ML-r2SCAN shifted to the HSE06 gap predicts that Al<sub>2</sub>CuNaS<sub>4</sub> (I-4, no. 82) has an ordinary index n<sub>o</sub> at 589 nm (E ⊥ c) of 2.21.
ML-r2SCAN shifted to the HSE06 gap predicts that ZnSeO<sub>4</sub> (I-4, no. 82) has an ordinary index n<sub>o</sub> at 589 nm (E ⊥ c) of 1.62.
ML-r2SCAN shifted to the HSE06 gap gives Bi<sub>2</sub>Pb<sub>3</sub>P<sub>6</sub>O<sub>24</sub> (R3, no. 146) an ordinary index n<sub>o</sub> at 589 nm (E ⊥ c) of 1.89.
ML-r2SCAN shifted to the HSE06 gap predicts that AgScS<sub>2</sub> (P3m1, no. 156) has an ordinary index n<sub>o</sub> at 589 nm (E ⊥ c) of 2.84.
ML-r2SCAN shifted to the HSE06 gap predicts that K3YU2O9 (P-3m1) has an ordinary index n<sub>o</sub> at 589 nm (E ⊥ c) of 2.03.
ML-r2SCAN+rVV10 shifted to the HSE06 gap gives BaSe<sub>2</sub>Te (P-42<sub>1</sub>m, no. 113) an ordinary index n<sub>o</sub> at 589 nm (E ⊥ c) of 3.66.
ML-r2SCAN shifted to the HSE06 gap gives HfMgLi<sub>2</sub>F<sub>8</sub> (I-4, no. 82) an ordinary index n<sub>o</sub> at 589 nm (E ⊥ c) of 1.48.
ML-r2SCAN+rVV10 shifted to the HSE06 gap gives SiTeS (P3<sub>2</sub>21, no. 154) an ordinary index n<sub>o</sub> at 589 nm (E ⊥ c) of 2.74.
ML-r2SCAN shifted to the HSE06 gap + SOC predicts that CsK2LaBr6 (R3) has an ordinary index n<sub>o</sub> at 589 nm (E ⊥ c) of 1.65.
ML-r2SCAN+U shifted to the HSE06 gap gives Cd4Nb2O9 (P-3c1) an ordinary index n<sub>o</sub> at 589 nm (E ⊥ c) of 2.20.
ML-r2SCAN shifted to the HSE06 gap predicts that Al1 N1 O3 Pr2 (I-42m) has an ordinary index n<sub>o</sub> at 589 nm (E ⊥ c) of 2.35.
ML-r2SCAN shifted to the HSE06 gap gives W<sub>2</sub>SrCaO<sub>8</sub> (I-4m2, no. 119) an ordinary index n<sub>o</sub> at 589 nm (E ⊥ c) of 1.82.
ML-r2SCAN+U shifted to the HSE06 gap gives NiPdO3 (R-3) an ordinary index n<sub>o</sub> at 589 nm (E ⊥ c) of 3.13.
ML-r2SCAN+rVV10 shifted to the HSE06 gap gives CaNa<sub>4</sub>P<sub>2</sub> (R-3m, no. 166) an ordinary index n<sub>o</sub> at 589 nm (E ⊥ c) of 3.00.
ML-r2SCAN+rVV10 shifted to the HSE06 gap predicts that In<sub>3</sub>MgK<sub>3</sub>Cl<sub>8</sub> (R-3m, no. 166) has an ordinary index n<sub>o</sub> at 589 nm (E ⊥ c) of 1.86.
ML-r2SCAN+rVV10 shifted to the HSE06 gap gives Cs<sub>2</sub>SBr<sub>4</sub>Cl<sub>2</sub> (I4/mmm, no. 139) an ordinary index n<sub>o</sub> at 589 nm (E ⊥ c) of 2.57.
ML-r2SCAN+rVV10 shifted to the HSE06 gap predicts that Ga<sub>4</sub>Mg<sub>2</sub>Sb<sub>8</sub>Se (I-4, no. 82) has an ordinary index n<sub>o</sub> at 589 nm (E ⊥ c) of 4.61.
ML-r2SCAN+U shifted to the HSE06 gap gives PbTiReO6 (P-31c) an ordinary index n<sub>o</sub> at 589 nm (E ⊥ c) of 2.76.
ML-r2SCAN shifted to the HSE06 gap + SOC gives BiCaO<sub>2</sub>H (P4/nmm, no. 129) an ordinary index n<sub>o</sub> at 589 nm (E ⊥ c) of 2.97.
ML-r2SCAN shifted to the HSE06 gap predicts that Li1 P1 Rb2 (P63/mmc) has an ordinary index n<sub>o</sub> at 589 nm (E ⊥ c) of 2.88.
ML-r2SCAN+U shifted to the HSE06 gap gives Fe<sub>3</sub>Pb<sub>4</sub>O<sub>8</sub>I (P4/mmm, no. 123) an ordinary index n<sub>o</sub> at 589 nm (E ⊥ c) of 2.70.
ML-r2SCAN shifted to the HSE06 gap + SOC predicts that CaK<sub>2</sub>F<sub>2</sub>Cl<sub>2</sub> (I4/mmm, no. 139) has an ordinary index n<sub>o</sub> at 589 nm (E ⊥ c) of 1.53.
ML-r2SCAN+rVV10 shifted to the HSE06 gap gives Ba3P2S8 (P-3m1) an ordinary index n<sub>o</sub> at 589 nm (E ⊥ c) of 2.34.
ML-r2SCAN+U shifted to the HSE06 gap predicts that Cu<sub>2</sub>Ti<sub>3</sub>VP<sub>6</sub>O<sub>24</sub> (R3, no. 146) has an ordinary index n<sub>o</sub> at 589 nm (E ⊥ c) of 1.82.
ML-r2SCAN shifted to the HSE06 gap predicts that AlNiY<sub>3</sub>S<sub>7</sub> (P6<sub>3</sub>, no. 173) has an ordinary index n<sub>o</sub> at 589 nm (E ⊥ c) of 2.58.
ML-r2SCAN shifted to the HSE06 gap predicts that LiNd2AgO2S2 (P-4m2, tetragonal) has an ordinary index n<sub>o</sub> at 589 nm (E ⊥ c) of 2.43.
ML-r2SCAN shifted to the HSE06 gap predicts that LiY2AgO2Se2 (P-4m2) has an ordinary index n<sub>o</sub> at 589 nm (E ⊥ c) of 2.57.
ML-r2SCAN+rVV10 shifted to the HSE06 gap gives C<sub>17</sub>H<sub>12</sub>Y<sub>12</sub>N<sub>12</sub> (I-4, no. 82) an ordinary index n<sub>o</sub> at 589 nm (E ⊥ c) of 2.59.
ML-r2SCAN+U+rVV10 shifted to the HSE06 gap predicts that Rb<sub>2</sub>CdC<sub>2</sub>Cl<sub>6</sub> (P-3, no. 147) has an ordinary index n<sub>o</sub> at 589 nm (E ⊥ c) of 1.80.
ML-r2SCAN shifted to the HSE06 gap predicts that EuCa<sub>2</sub>B<sub>6</sub>O<sub>12</sub> (R-3, no. 148) has an ordinary index n<sub>o</sub> at 589 nm (E ⊥ c) of 1.68.
ML-r2SCAN+U shifted to the HSE06 gap gives SrPSbO6 (P-31c) an ordinary index n<sub>o</sub> at 589 nm (E ⊥ c) of 1.78.
ML-r2SCAN+rVV10 shifted to the HSE06 gap gives Rb<sub>7</sub>O<sub>2</sub>Br<sub>3</sub> (R-3, no. 148) an ordinary index n<sub>o</sub> at 589 nm (E ⊥ c) of 1.70.